Estimates, from a fitted model

Columns: ML-estimated lattice parameter c [Å]; ML-estimated atomic volume [Å³]; ML-estimated formation enthalpy [eV/atom]
tetragonal strontium calcium copper oxide Sr0.9Ca0.1CuO2 (No. 123) = 4.917 13.3 -1.95
Ge1.898Si0.03Sb1.82Te4.64Pb0.613 (P-3m1) = 17.18 30 -0.20
hexagonal V-Ti-Sn compound VTiSn4 (No. 180) = 7.40 20 -0.23
tetragonal CdClF (No. 129) = 8.17 17.8 -1.90
tetragonal BaMn2O2 (No. 139) = 11.86 15.8 -2.00
Be2Co12P7 (P-6) = 3.516 10.8 -0.59
hexagonal Ho-Cd-Ga compound HoCdGa (No. 191) = 3.781 22 -0.55
tetragonal ErFFe11O (No. 139) = 6.14 12.8 -0.50
trigonal sodium samarium phosphide Na2SmP2 (No. 164) = 8.54 23 -0.97
rhombohedral Ba2La2Mo2O12Zn (No. 148) = 18.28 13.7 -2.85
rhombohedral AsMgOSm (No. 166) = 17.31 18.8 -2.29
tetragonal calcium cobalt iron arsenide CaCo1.94Fe0.06As2 (No. 139) = 10.51 16.4 -0.62
CeClSe (P4/nmm) = 7.49 25 -2.44
NdAl3Au (I4mm) = 10.81 19.8 -0.66
hexagonal La-Mg-Al compound LaMgAl (No. 189) = 5.29 26 -0.36
Te0.1MoSe1.9 (P63/mmc) = 14.97 20 -0.76
tetragonal samarium gallium cobalt germanide Sm2Ga9CoGe2 (No. 129) = 11.14 18.4 -0.44
DyMn6Ge5Zn (P6/mmm) = 8.84 15.0 -0.31
tetragonal calcium sodium aluminum silicide Ca2NaAlSi2 (No. 129) = 9.57 24 -0.45
tetragonal Nd-Al-Ni compound Nd2AlNi2 (No. 127) = 3.630 20 -0.43
hexagonal europium aluminum germanide Eu2Al3Ge (No. 191) = 6.81 24 -0.60
tetragonal AsBaRh3 (No. 109) = 8.83 18.9 -0.58
rhombohedral BrH7O5 (No. 146) = 7.16 9.8 -0.65
trigonal Cs3I1.6Sb0.4Br9 (No. 164) = 12.12 38 -1.12
tetragonal Ce-Ni-Sn compound CeNi4Sn6 (No. 121) = 9.99 19.5 -0.41
tetragonal O3PRb3 (No. 108) = 8.00 21 -2.16
rhombohedral cadmium manganese oxide CdMnO3 (No. 148) = 16.13 11.1 -1.69
trigonal CrF2Fe2K5O8 (No. 143) = 9.06 16.2 -2.06
hexagonal La-Ce-Tl compound LaCeTl (No. 189) = 6.70 32 -0.43
CuTi0.2Zr0.8O3 (P4mm) = 7.93 11.4 -2.51
tetragonal GaOSbSm (No. 129) = 11.64 21 -1.85
hexagonal strontium nickel niobium oxide Sr3NiNb2O9 (No. 194) = 8.03 12.7 -2.98